formula & space group & case & theory & remark & result \\
\hline
Ba2AlTaO6 (barium aluminum tantalate) & Fm-3m & - & ML-r2SCAN+U & - & bulk elastic modulus 177 GPa \\
amorphous As25Ge14Ga53Te8 & - & - & ML-DFT-HSE06 & a learned potential made the glass & estimated band gap excluding tail states 1.75 eV \\
Rb2Y2Lu2Co2Se9 & P1 & - & ML-r2SCAN and r2SCAN+rVV10 & - & optical permittivity ε_opt 5.92 \\
49.1Bi2O3-23.3Al2O3-27.6HfO2 glass (mol%) & - & - & ML-r2SCAN with HSE06's shift & a learned potential made the glass; this method failed a lab check & estimated optical band gap E_g from the Tauc plot 3.46 eV \\
Ca2SiO4 (calcium orthosilicate) & I4/mmm & Mn_Ca defect & ML-DD-RSH-CAM & further charges may be stable & E(1−/0) - E_VBM 6.14 eV \\
Ba3LaAl8 & R3m & - & ML-DFT-r2SCAN & - & plasma energy ħω_p 3.93 eV \\
Ag(110)–1L GeS interface & - & - & ML-r2SCAN+rVV10 with HSE06 band edges & this method failed a lab check & Schottky barrier height for electrons 0.79 eV \\
K6Br5F & C2/m & (001) surface, from the bulk band edges & ML-r2SCAN+rVV10 & - & ionization potential 6.13 eV \\
YBiGe2 & Pnma & - & ML-DFT-r2SCAN & - & plasma energy ħω_p 2.69 eV \\
81.7SiO2-14.8Y2O3-3.6La2O3 glass (mol%) & - & - & an ML model of a learned potential & - & density 3.22 g cm⁻³ \\
interface between crystalline Mo3TaN4 and a-ZrO2, interfacial oxygen 2 nm⁻² & - & - & ML-DFT-r2SCAN & a learned potential made the glass; this method failed a lab check & Φ_m,eff 4.14 eV \\
CsTlY2S4 & P-6m2 & (0001) surface, from the bulk band edges & ML-DFT-HSE06 & - & ionization potential 2.61 eV \\